A fitted model's guesses:

Tl(10$\bar{1}$0)–monolayer HfSe$_2$ interface by ML-r2SCAN+rVV10 -> unrelaxed work of separation 0.48 J/m²
Cr(110)–monolayer GaTe interface by ML-r2SCAN+rVV10 -> unrelaxed work of separation 1.34 J/m²
Re(10$\bar{1}$0)–monolayer WSi$_2$N$_4$ interface by ML-r2SCAN+rVV10 -> unrelaxed work of separation 0.52 J/m²
Ru(11$\bar{2}$0)–monolayer WS$_2$ interface by ML-r2SCAN+rVV10 -> unrelaxed work of separation 1.78 J/m²